Calculated results with some random noise added

The Zr(Hf)–Al(Hf) pair in monoclinic hafnium dioxide was studied in approximate HSE06 (remark: the host may rearrange around Al_Hf–Zr_Hf(+1)), where its trap level E_t − E_v (+1/0) equals 0.72 eV.